Machine-learning estimates for known or invented materials (not first-principles results).

ML-r²SCAN run on Ti2Zr2La4Ge3O20 (P1, triclinic) finished: static permittivity = 24.1
ML-r2SCAN+U, with HSE06's ε∞ run on scandium tungsten molybdenum oxide ScWMoO6 (P-31c, trigonal) finished: static permittivity = 24.5
ML-r2SCANh run on GeS2O8 (R3, rhombohedral) finished: static permittivity = 6.04
ML-r2SCAN+U and HSE06 run on zinc nickel oxide Zn2NiO4 (C2/c, monoclinic) finished: static permittivity = 12.4